ML estimates for known or invented materials (not first-principles results):

At the ML-r²SCAN with HSE06 band edges level, a Mn-on-Si antisite in Cu<sub>2</sub>MnSe<sub>4</sub>Si (space group I-42m) (remark: further charges may be stable) shows a (−1/0) charge transition level above the VBM of 0.61 eV.